Machine-learning estimates, not calculations

Formula & Functional & Work of separation [J m⁻²] \\
\hline
cubic Ag(110) on top of cubic CuAu$_3$(100) & surrogate r2SCAN+rVV10 & 2.6 \\